Properties predicted by machine learning for possibly hypothetical materials (not simulated directly).

ML-r²SCAN+rVV10 run on Ag2K2Se4Th (C2/m) finished: predicted least direct gap = 1.6 eV
ML-r²SCAN+U run on CoI2O9 (P-3c1) finished: predicted least direct gap = 1.4 eV
ML-DFT-r2SCAN run on Li5ZrP3 (C2/c) finished: predicted least direct gap = 1.0 eV
ML-r²SCAN+rVV10 run on Fr2Be2Al2TeSe5 (C2/c) finished: predicted least direct gap = 3.0 eV
ML-r²SCAN+U run on GaO6SbSi (Pn-3) finished: predicted least direct gap = 3.1 eV
ML-DFT-r2SCAN run on Ac2AsBrH2 (P-3m1) finished: predicted least direct gap = 2.0 eV
ML-DFT-r2SCAN run on CdIrO6Sr2 (Fm-3m) finished: predicted least direct gap = 0.8 eV
ML-r²SCAN+U run on Co7Mo6Na9NiO32Tl3 (Cm) finished: predicted least direct gap = 1.7 eV
ML-DFT-HSE06 run on Ho3Li4S8Y (R-3m) (remark: 4f levels left out) finished: predicted least direct gap = 3.2 eV
ML-DFT-r2SCAN run on Sr2YAlTe5 (Cmc21) finished: predicted least direct gap = 1.4 eV
ML-DFT-HSE06 run on O9S2Sr3 (C2/c) finished: predicted least direct gap = 7.3 eV
ML-r²SCAN+rVV10 run on As10H6N4O5Zn (P-1) finished: predicted least direct gap = 2.8 eV
ML-DFT-HSE06 run on Mg2WO5 (P21/c) finished: predicted least direct gap = 4.3 eV
ML-DFT-HSE06 run on Ba2Si5N8 (Pmn21) finished: predicted least direct gap = 4.1 eV
ML-DFT-HSE06 run on Ag2LiNi3O8Se (P212121) finished: predicted least direct gap = 1.2 eV
ML-DFT-HSE06 run on Y3Ge6N11 (P4bm) finished: predicted least direct gap = 4.1 eV
ML-DFT-HSE06 run on Ca2Sc2O5 (P-3m1) finished: predicted least direct gap = 5.1 eV
ML-DFT-r2SCAN run on Fe2S4Sn (P-42m) finished: predicted least direct gap = 0.4 eV
ML-r²SCAN+rVV10 run on ErI6Li2Na (C2) (remark: 4f levels left out) finished: predicted least direct gap = 3.8 eV
ML-DFT-r2SCAN run on As3Ga3In4Se12Zn8 (P2/m) finished: predicted least direct gap = 0.8 eV
ML-r²SCAN+rVV10 run on Te2P4OsW2Se4 (I41md) finished: predicted least direct gap = 0.8 eV
ML-DFT-HSE06 run on CdK2Lu2O11V2 (P4/mbm) finished: predicted least direct gap = 3.5 eV
ML-r²SCAN+rVV10 run on LaSc3Se6 (P21/m) finished: predicted least direct gap = 0.7 eV
ML-r²SCAN+rVV10 run on Br4GeMn4 (C2/m) finished: predicted least direct gap = 1.2 eV
ML-DFT-r2SCAN run on CsCdHfCl7 (Ccce) finished: predicted least direct gap = 4.2 eV
ML-r²SCAN+rVV10 run on CsGaSe2 (C2/c) finished: predicted least direct gap = 2.9 eV
ML-r²SCAN+U run on Ba4In3O10 (Cmce) finished: predicted least direct gap = 0.5 eV
ML-DFT-HSE06 run on Br12K5OTiV (Cm) finished: predicted least direct gap = 1.7 eV
ML-DFT-r2SCAN run on Ba3I3P (Pm) finished: predicted least direct gap = 1.8 eV
ML-DFT-r2SCAN run on Sb2O2(SO4) (C2/c) finished: predicted least direct gap = 3.9 eV
ML-DFT-PBEsol run on B6O12W (R-3) finished: predicted least direct gap = 3.3 eV
ML-DFT-HSE06 run on SrIn2(V2O7)2 (C2/c) finished: predicted least direct gap = 4.7 eV